Machine-learning estimates for known or invented materials (not simulated directly):

ML-r2SCAN+rVV10 with HSE06 band edges predicts that the CuTe(001)/cubic ZrO₂(111) contact, fit 2 (remark: this method failed a lab check) has a Schottky barrier to the conduction band of 1.99 eV. ML-r2SCAN+rVV10 with HSE06 band edges gives the YPt₃(111)/TeO₃(011̄2) contact (remark: this method failed a lab check) a Schottky barrier to the conduction band of -0.04 eV. ML-r2SCAN+rVV10 with HSE06 band edges gives P-3m1 TiTe2(0001) on Pmn21 Cu2CdGeS4(010) (remark: this method failed a lab check) a Schottky barrier to the conduction band of 0.87 eV. ML-r2SCAN+rVV10 with HSE06 band edges predicts that P4/nmm HfSiS(001) on R-3m CuGaO2(01-12) (remark: this method failed a lab check) has a Schottky barrier to the conduction band of 1.17 eV. ML-r2SCAN+rVV10 with HSE06 band edges gives the NiAl(110)/Co₃O₄(100) contact (remark: this method failed a lab check) a Schottky barrier to the conduction band of 1.35 eV. ML-r2SCAN+rVV10 with HSE06 band edges predicts that the Mo(110)/Sb₂S₃(100) contact (remark: this method failed a lab check) has a Schottky barrier to the conduction band of 0.91 eV. ML-r2SCAN+rVV10 with HSE06 band edges gives the TaRu(101)/CuGaS₂(110) contact (remark: this method failed a lab check) a Schottky barrier to the conduction band of 0.71 eV. ML-r2SCAN+rVV10 with HSE06 band edges gives Fm-3m Au(100) on Fm-3m KF(100), fit 2 (remark: this method failed a lab check) a Schottky barrier to the conduction band of 4.67 eV. ML-r2SCAN+rVV10 with HSE06 band edges predicts that the tetragonal MoO₂(100)/cubic C(100) contact (remark: this method failed a lab check) has a Schottky barrier to the conduction band of 4.26 eV. ML-r2SCAN+rVV10 with HSE06 band edges gives the TiTe₂(0001)/CdCN₂(011̄2) contact, fit 2 (remark: this method failed a lab check) a Schottky barrier to the conduction band of 3.06 eV. ML-r2SCAN+rVV10 with HSE06 band edges predicts that the fcc Co(111)/InGaP₂(112) [zincblende (110)] contact, fit 2 (remark: this method failed a lab check) has a Schottky barrier to the conduction band of 0.63 eV. ML-r2SCAN+rVV10 with HSE06 band edges predicts that the Re(101̄0)/CaHCl(001) contact (remark: this method failed a lab check) has a Schottky barrier to the conduction band of 1.65 eV. ML-r2SCAN+rVV10 with HSE06 band edges predicts that the MoP(0001)/HfSe₃(001) contact (remark: this method failed a lab check) has a Schottky barrier to the conduction band of 0.02 eV. ML-r2SCAN+rVV10 with HSE06 band edges gives the PrH₂(111)/YNiSb(110) contact (remark: this method failed a lab check; 4f levels left out) a Schottky barrier to the conduction band of 0.14 eV. ML-r2SCAN+rVV10 with HSE06 band edges predicts that the HfSi(110)/trigonal Si₃N₄(101̄0) contact (remark: this method failed a lab check) has a Schottky barrier to the conduction band of 3.79 eV. ML-r2SCAN+rVV10 with HSE06 band edges predicts that the TiSi₂(010) (Cmcm)/hexagonal Si₃N₄(112̄0) contact (remark: this method failed a lab check) has a Schottky barrier to the conduction band of 3.28 eV. ML-r2SCAN+rVV10 with HSE06 band edges predicts that Im-3m V(110) on Fddd RuGa2(010) (remark: this method failed a lab check) has a Schottky barrier to the conduction band of 0.72 eV. ML-r2SCAN+rVV10 with HSE06 band edges gives the Cu(110)/La₂O₂Se(011̄1) contact (remark: this method failed a lab check) a Schottky barrier to the conduction band of 1.14 eV. ML-r2SCAN+rVV10 with HSE06 band edges gives the V₃Sb(100)/orthorhombic As₂Se₃(101) contact (remark: this method failed a lab check) a Schottky barrier to the conduction band of 0.74 eV. ML-r2SCAN+rVV10 with HSE06 band edges predicts that R-3m Pt2Te3(0001) on P-3m1 CaMg2As2(0001) (remark: this method failed a lab check) has a Schottky barrier to the conduction band of 1.81 eV. ML-r2SCAN+rVV10 with HSE06 band edges gives the NiSb₂(101)/PbSe(100) contact (remark: this method failed a lab check) a Schottky barrier to the conduction band of 0.05 eV. ML-r2SCAN+rVV10 with HSE06 band edges predicts that Pm-3m VTc(110) on Pm-3m BaSnO3(100), fit 2 (remark: this method failed a lab check) has a Schottky barrier to the conduction band of -0.67 eV. ML-r2SCAN+rVV10 with HSE06 band edges gives the Zr(0001)/Ag₂ZnSnS₄(001) contact (remark: this method failed a lab check) a Schottky barrier to the conduction band of 0.46 eV. ML-r2SCAN+rVV10 with HSE06 band edges gives the Pd₅B₂(100)/K₃Sb(0001) contact (remark: this method failed a lab check) a Schottky barrier to the conduction band of -0.03 eV. ML-r2SCAN+rVV10 with HSE06 band edges gives the FeCo(110)/Ag₅SbS₄(110) contact (remark: this method failed a lab check) a Schottky barrier to the conduction band of 0.58 eV. ML-r2SCAN+rVV10 with HSE06 band edges gives the CoSi₂(110)/cubic La₂O₃(110) contact (remark: this method failed a lab check) a Schottky barrier to the conduction band of 1.78 eV. ML-r2SCAN+rVV10 with HSE06 band edges predicts that the Co₂MnGa(100)/BeS(110) contact (remark: this method failed a lab check) has a Schottky barrier to the conduction band of 1.61 eV. ML-r2SCAN+rVV10 with HSE06 band edges predicts that the NiGe(001)/SrMg₂N₂(101̄1) contact (remark: this method failed a lab check) has a Schottky barrier to the conduction band of 1.39 eV. ML-r2SCAN+rVV10 with HSE06 band edges predicts that the NiSi(001)/Ca₂ZnN₂(001) contact (remark: this method failed a lab check) has a Schottky barrier to the conduction band of 0.45 eV. ML-r2SCAN+rVV10 with HSE06 band edges gives the TiO(201̄)/BaSiO₃(001) contact (remark: this method failed a lab check) a Schottky barrier to the conduction band of 0.66 eV. ML-r2SCAN+rVV10 with HSE06 band edges gives the YPt₃(111)/ZnSnP₂(101) contact (remark: this method failed a lab check) a Schottky barrier to the conduction band of 0.97 eV. ML-r2SCAN+rVV10 with HSE06 band edges predicts that the Pt(100)/Cs₂PtC₂(101̄0) contact (remark: this method failed a lab check) has a Schottky barrier to the conduction band of 1.51 eV.